Values estimated by a neural network for possibly hypothetical materials

ML-HSE06 + SOC run on junction between In0.4375Ga0.5625As0.625P0.375 and Al0.125Ga0.875As0.9375Sb0.0625, pseudomorphic on GaAs(001) finished: predicted first layer's gap = 1.21 eV
ML-HSE06 + SOC run on junction between InP and Al0.125In0.875As, pseudomorphic on AlSb(001) finished: predicted first layer's gap = 0.74 eV